Estimates from a network trained on simulations for possibly hypothetical materials.

According to ML-r2SCAN, RbNiO<sub>2</sub>N<sub>5</sub> in Cc has a refractive index (RI) of 1.7. At the ML-r2SCAN level, NbMnRuSi in F-43m shows a d(log moment)/d(log volume) of 6.3.